Neural-network predictions for real and hypothetical materials (not simulated directly).

Compound, Symmetry, Case, Functional, Defect formation energy E_form of a closely spaced antisite pair [eV]
NaSiTaO5, C2/c, "one silicon and one tantalum atom with their lattice sites swapped, charge: 0", ML-r2SCAN, 2.39
Ca3MgTa2Co2, Cmm2, "Co and Ta on each other's sites, charge: 0", ML-r2SCAN, 1.41
Bi4Fe3O6F6, I-43m, "one iron and one bismuth atom with their lattice sites swapped, charge: 0", ML-r2SCAN+U, 1.83
In3PS3, Pmn21, "one indium and one sulfur atom with their lattice sites swapped, charge: 0", ML-r2SCAN+rVV10, 3.03
ScMg6P8, Fm-3m, "one scandium and one magnesium atom with their lattice sites swapped, charge: 0", ML-r2SCAN, 0.33
Rh3CoNb4, P4/mmm, "one niobium and one cobalt atom with their lattice sites swapped, charge: 0", ML-r2SCAN, 0.74
MgTa2O6, Pm-3, "Ta and Mg on each other's sites, charge: 0", ML-r2SCAN, 1.28
Ag7In(P2O7)4, C2, "P and Ag on each other's sites, charge: 0", ML-r2SCAN, 3.61
Ti3Ca2Sr2O10, Pbca, "one strontium and one titanium atom with their lattice sites swapped, charge: 0", ML-r2SCAN, 3.68
Mn3Ge, P63/mmc, "one manganese and one germanium atom with their lattice sites swapped, charge: 0", ML-r2SCAN, 1.27
FeW3, Fm-3m, "Fe and W on each other's sites, charge: 0", ML-r2SCAN, 0.47
IrZrBa2O6, I4/m, "one iridium and one zirconium atom with their lattice sites swapped, charge: 0", ML-r2SCAN, 0.99
InAuLa, Pnma, "one gold and one indium atom with their lattice sites swapped, charge: 0", ML-r2SCAN, 0.46
CuCdO2, P4/mmm, "one cadmium and one copper atom with their lattice sites swapped, charge: 0", ML-r2SCAN, 0.91
Sn2La3O, P-3m1, "one lanthanum and one tin atom with their lattice sites swapped, charge: 0", ML-r2SCAN+rVV10, 3.56
Bi9MgLi26, P-6, "one bismuth and one magnesium atom with their lattice sites swapped, charge: 0", ML-r2SCAN+rVV10, 2.67
FeTiSr3O7, I4mm, "one titanium and one iron atom with their lattice sites swapped, charge: 0", ML-r2SCAN+U, -0.05
CuCa2Si2O7, P-421m, "one copper and one silicon atom with their lattice sites swapped, charge: 0", ML-r2SCAN, 2.07
ZnPbO3, R-3, "Pb and Zn on each other's sites, charge: 0", ML-r2SCAN, 0.82
Cu4MgO8, R-3m, "one magnesium and one copper atom with their lattice sites swapped, charge: 0", ML-r2SCAN+U, 0.05
Os2LaGe2, P4/nmm, "one germanium and one osmium atom with their lattice sites swapped, charge: 0", ML-r2SCAN, 1.77
Zn3O2Te, P1, "one tellurium and one zinc atom with their lattice sites swapped, charge: 0", ML-r2SCAN, 4.41
Ga2Co4Y, Pnnm, "one cobalt and one gallium atom with their lattice sites swapped, charge: 0", ML-r2SCAN, 0.47
Sn5Fe6, C2/m, "one iron and one tin atom with their lattice sites swapped, charge: 0", ML-r2SCAN, 1.25
Al2Zn2Sb2TeSe, P-1, "Al and Zn on each other's sites, charge: 0", ML-r2SCAN, 0.39
VNi4Mg13O18, C2, "one magnesium and one nickel atom with their lattice sites swapped, charge: 0", ML-r2SCAN+U, -0.30
CoTi5Sb3, P63/mcm, "one antimony and one cobalt atom with their lattice sites swapped, charge: 0", ML-r2SCAN, 1.82
InMn2AgTe4, I-42m, "one indium and one manganese atom with their lattice sites swapped, charge: 0", ML-r2SCAN+rVV10, 0.22
Ag8Ni3Rh, Pm-3m, "one rhodium and one nickel atom with their lattice sites swapped, charge: 0", ML-r2SCAN, -0.18
Ru2Sr4O9, P21/c, "one strontium and one ruthenium atom with their lattice sites swapped, charge: 0", ML-r2SCAN, 3.93
AlLa2C, R-3m, "one aluminum and one lanthanum atom with their lattice sites swapped, charge: 0", ML-r2SCAN, 2.65
CdMn3N, P1, "one manganese and one cadmium atom with their lattice sites swapped, charge: 0", ML-r2SCAN, 1.13